Machine-learning estimates, not calculations

| formula | symmetry | case | functional | remark | result |
|---|---|---|---|---|---|
| monoclinic ZrO2 | P21/c | Y on Zr's site next to interstitial O | ML-predicted HSE06 | shallow levels aren't counted | ε(-/+) − E$_{v}$ 1.24 eV |
| A-type La$_{2}$O$_{3}$ | - | fluorine–silver complex (F$_{\mathrm{O}}$–Ag$_{\mathrm{La}}$) | surrogate HSE06 | shallow levels aren't counted | ε(0/+) − E$_{v}$ 1.07 eV |